Estimated by a model fitted to DFT

Calculations on P213 PdGa(100) on P63/mmc BaAgSb(10-10) with ML-estimated r2SCAN+rVV10 (remark: this method failed a lab check: work of separation) yield a work of separation of 1.2 J/m².
Calculations on the interface between Pt(111) and Al-terminated Ti$_2$AlN(0001) with ML-estimated r2SCAN+rVV10 (remark: this method has passed no lab check, and failed one on pairs that react) yield a work of separation of 5.14 J/m².
With ML-estimated r2SCAN+rVV10, we obtain for HfMo$_2$(111) (Fd-3m) on Cu(110) (Fm-3m) a work of separation of 3.88 J/m².
Calculations on the interface between La(001) and MgF$_2$(100) with ML-estimated r2SCAN+rVV10 (remark: this method failed a lab check: a work of adhesion's change between two substrates) yield a work of separation of 0.51 J/m².
Calculations on Ru(0001) on MgB-ended MgB2(10−14) (aluminium diboride structure) with ML-estimated r2SCAN+rVV10 (remark: this method has passed no lab check, and failed one on pairs that react) yield a work of separation of 3.57 J/m².
With ML-estimated r2SCAN+rVV10, we obtain for Pm-3m Ba3SnO(110) on Pnnm RuAs2(010) (remark: this method failed a lab check: work of separation) a work of separation of 1.14 J/m².
Calculations on AgAlTe$_2$(101) (I-42d) on C(110) (Fd-3m) with ML-estimated r2SCAN+rVV10 yield a work of separation of 1.9 J/m².
Calculations on Pm-3m ScPd3(100) on I-42m Ag2BaGeS4(100) with ML-estimated r2SCAN+rVV10 (remark: this method failed a lab check: work of separation) yield a work of separation of 1.75 J/m².
With ML-estimated r2SCAN+rVV10, we obtain for ZnSe$_2$(100) (Pa-3) on CaS(100) (Fm-3m) a work of separation of 0.37 J/m².
With ML-estimated r2SCAN+rVV10, we obtain for Pa-3 ZnSe2(100) on Fm-3m RbF(100) a work of separation of 0.21 J/m².
With ML-estimated r2SCAN+rVV10, we obtain for TaTe$_2$(20-1) (C2/m) on MnPt(101) (P4/mmm) a work of separation of 1.17 J/m².
Calculations on P63/mmc Ta3AlC2(0001) on Pm-3m TaIr3(111) with ML-estimated r2SCAN+rVV10 yield a work of separation of 5.84 J/m².
With ML-estimated r2SCAN+rVV10, we obtain for ScAl$_3$(100) (Pm-3m) on ZrMo$_2$(100) (Fd-3m) a work of separation of 3.82 J/m².
With ML-estimated r2SCAN+rVV10, we obtain for SrRuO$_3$(010) (Pnma) on TlBr(100) (Pm-3m) (remark: this method failed a lab check: work of separation) a work of separation of 0.76 J/m².
Calculations on IrGe(001) (Pnma) on TiB$_2$(10-11) (P6/mmm) with ML-estimated r2SCAN+rVV10 yield a work of separation of 3.18 J/m².
Calculations on NbAs(001) (I4$_1$md) on Ru(10-11) (P6$_3$/mmc) with ML-estimated r2SCAN+rVV10 yield a work of separation of 5.56 J/m².
Calculations on Rh(100) (Fm-3m) on CrB$_4$(101) (Pnnm) with ML-estimated r2SCAN+rVV10 yield a work of separation of 4.76 J/m².
Calculations on ScRh$_3$(110) (Pm-3m) on HfC(100) (Fm-3m) with ML-estimated r2SCAN+rVV10 yield a work of separation of 3.18 J/m².
With ML-estimated r2SCAN+rVV10, we obtain for Hf$_3$Ge$_2$(100) (P4/mbm) on In(110) (I4/mmm) a work of separation of 2.33 J/m².
Calculations on MnF$_2$(100) (P4$_2$/mnm) on Si(110) (Fd-3m) with ML-estimated r2SCAN+rVV10 yield a work of separation of 1.36 J/m².
Calculations on Ibam SiS2(010) on I-42d CaGeN2(001) with ML-estimated r2SCAN+rVV10 yield a work of separation of 0.46 J/m².
With ML-estimated r2SCAN+rVV10, we obtain for Immm LiC(101) on Pmn21 Cu2MgSiSe4(010) a work of separation of 0.34 J/m².
With ML-estimated r2SCAN+rVV10, we obtain for Pnnm RuSb2(010) on P42/mnm SnO2(101) a work of separation of 0.97 J/m².
With ML-estimated r2SCAN+rVV10, we obtain for NbIr$_3$(111) (Pm-3m) on ZrRu(111) (Pm-3m) a work of separation of 4.61 J/m².
Calculations on BiAlO$_3$(11-20) (R3c) on Sr$_3$P$_2$O$_8$(01-12) (R-3m) with ML-estimated r2SCAN+rVV10 yield a work of separation of 1.72 J/m².
Calculations on TiAl(101) on Si3N4(10−10) (β-silicon nitride structure) with ML-estimated r2SCAN+rVV10 (remark: this method failed its lab check) yield a work of separation of 3.05 J/m².
With ML-estimated r2SCAN+rVV10, we obtain for ScNi$_2$(110) (Fd-3m) on NiAl(110) (Pm-3m) a work of separation of 3.76 J/m².
With ML-estimated r2SCAN+rVV10, we obtain for YPt$_3$(100) (Pm-3m) on ZrOS(100) (P2$_1$3) (remark: this method failed a lab check: work of separation) a work of separation of 2.54 J/m².
With ML-estimated r2SCAN+rVV10, we obtain for LaZn(110) (Pm-3m) on ScRh$_3$(100) (Pm-3m) a work of separation of 4.15 J/m².
With ML-estimated r2SCAN+rVV10, we obtain for ScRh$_3$(100) (Pm-3m) on Sc$_2$C(0001) (P-3m1) a work of separation of 4.6 J/m².
With ML-estimated r2SCAN+rVV10, we obtain for CdSe(110) (F-43m) on CdZnTe$_2$(112) (P-4m2) [zincblende (110)] a work of separation of 0.89 J/m².
Calculations on the interface between Na(110) and LaPO$_4$(001) with ML-estimated r2SCAN+rVV10 (remark: this method failed a lab check: a work of adhesion's change between two substrates) yield a work of separation of 0.65 J/m².